compound, symmetry, system, theory, remark, result
monoclinic CsSb7Mo3As, "Pm, No. 6", -, ML-r2SCAN+rVV10, -, G-modulus 25.1 GPa
In(101) on LiGaO2(010) (β-NaFeO2 structure), -, -, ML-r2SCAN+rVV10, this method failed a lab check, work of separation 0.90 J m-2
glassy Te0.68Se0.24Ga0.08, -, -, ML-r2SCAN+rVV10, a learned potential made the glass, per-atom formation energy -0.01 eV per atom
orthorhombic Sr3NbSb3O, "Pnma, No. 62", -, ML-HSE06, -, estimated E_gap 1.26 eV
Sr15Pr6Zr9B20, Pm, -, ML-r²SCAN, -, G-modulus 19.6 GPa
"GaAs0.3125Sb0.6875/Al0.25Ga0.75As, pseudomorphic on AlP0.1875Sb0.8125(001)", -, -, ML-HSE06 + SOC, this method failed a lab check, Ec(Al0.25Ga0.75As) - Ec(GaAs0.3125Sb0.6875) -0.15 eV
Ba2HfS4(001) [I4/mmm] on top of BaS(100) [Fm-3m], -, -, ML-r2SCAN+rVV10 with HSE06 band edges, -, Ev(Ba2HfS4) - Ev(BaS) 0.37 eV
Te2P3O10, P21/m, -, ML-HSE06, -, estimated E_gap 0.22 eV
glassy As0.51Te0.33Se0.16, -, -, ML-r2SCAN+D3, a learned potential made the glass, estimated Eg excluding tail states 1.18 eV
glassy S0.65Te0.17Ge0.13Se0.05, -, -, ML-r2SCAN with HSE06's shift, a learned potential made the glass; this method failed a lab check, estimated Eg (Tauc) 1.51 eV
triclinic Cu2Zr2O5(101) surface, "P-1, No. 2", -, ML-r²SCAN, -, VBM depth below vacuum 4.97 eV
orthorhombic CuCd2AsS4, "Pmn2_1, No. 31", chlorine incorporated on the sulfur sublattice, ML-r2SCAN with HSE06 band edges, further charges may be stable, charge-state transition level (0/1−) referenced to the VBM 1.24 eV
orthorhombic Sr4P2HC4N11, "Cmce, No. 64", -, ML-r2SCAN+rVV10, without LO-TO splitting, highest-frequency Γ mode without LO–TO splitting 2518 cm⁻¹
glassy Si0.5Na0.5O1.25, -, -, ML-r2SCAN+rVV10, a learned potential made the glass, Young's modulus E 49.6 GPa
orthorhombic NaSnB6, "Cmce, No. 64", -, ML-r²SCAN, -, heat of formation -0.05 eV per atom
"GaAs0.25P0.75/In0.0625Al0.9375P, pseudomorphic on AlP0.6875Sb0.3125(001)", -, -, ML-HSE06 + SOC, this method failed a lab check, Ev(GaAs0.25P0.75) - Ev(In0.0625Al0.9375P) 0.66 eV
monoclinic Na3Y24Sc6Ge2Pd, "Cm, No. 8", -, ML-r²SCAN, -, resistivity ρ at 300 K 214 μΩ·cm
cubic Mg2Ti5In5Au, "F-43m, No. 216", -, "ML-r2SCAN, from the Fermi surface", -, ⟨ħω_p⟩ 1.23 eV
amorphous Ta58Ni26Te16 oxide, -, -, ML-r²SCAN, a learned potential made the glass, static dielectric constant 17.5
Cd0.75Mg0.25Te/Hg0.1875Cd0.8125Se0.1875Te0.8125 on CdTe(001), -, -, ML-HSE06 + SOC, this method failed a lab check, Ec(Hg0.1875Cd0.8125Se0.1875Te0.8125) - Ec(Cd0.75Mg0.25Te) -0.65 eV
orthorhombic FrCaBr3, "Pnma, No. 62", -, ML-r2SCAN+rVV10, -, compression modulus 21.2 GPa
monoclinic LiHo3Ge2O8F2, "C2/c, No. 15", antimony incorporated on the germanium sublattice, ML-HSE06, further charges may be stable; 4f levels left out, charge-state transition level (0/1−) referenced to the VBM 4.18 eV
orthorhombic Na2Al2BiRhO8, "Pnma, No. 62", -, ML-r²SCAN, -, estimated E_gap 0.76 eV
bilayer W2PdF10, -, -, ML-r2SCAN+rVV10, this method failed a lab check, work of separation 0.298 J m-2